Machine-learning estimates

With ML-r2SCAN, we obtain for AgCo5S8 (F-43m) an interband ε_2 at 5 eV of 5.0.
With ML-r2SCAN, we obtain for La2YSc2Si4Pt6 (No. 187) an interband ε_2 at 5 eV of 9.